Q: What does ML-r2SCAN+rVV10 shifted to the HSE06 gap give for orthorhombic ordered Mg0.5Zn0.5Se (space group Pnma, #62)?
A: The birefringence at 589 nm is 0.076.

Task: estimate the ML-r2SCAN+rVV10 shifted to the HSE06 gap result for Ge5H8Sr2Ba2 (space group Pnma).
Answer: birefringence at 589 nm 0.35

Q: What does ML-r2SCAN+rVV10 shifted to the HSE06 gap give for tetragonal TlRb2CsAt4 (space group P4/mmm, #123)?
A: The birefringence at 589 nm is 0.0172.

Q: What does ML-r2SCAN shifted to the HSE06 gap give for trigonal AgCoSn2F8 (space group P-3m1, #164)?
A: The birefringence at 589 nm is 0.048.

Q: What does ML-r2SCAN shifted to the HSE06 gap give for triclinic V2La4N4S5 (space group P1, #1)?
A: The birefringence at 589 nm is 0.190.

Task: estimate the ML-r2SCAN+rVV10 shifted to the HSE06 gap result for C13H14FNO6 (space group P-1).
Answer: birefringence at 589 nm 0.43

Task: estimate the ML-r2SCAN+rVV10 shifted to the HSE06 gap result for monoclinic Tl5Ag3Sb4S12 (space group C2/c, #15).
Answer: birefringence at 589 nm 0.27

Q: What does ML-r2SCAN+rVV10 shifted to the HSE06 gap give for tetragonal Mg4RbSb3 (space group P4/mmm, #123)?
A: The birefringence at 589 nm is 0.091.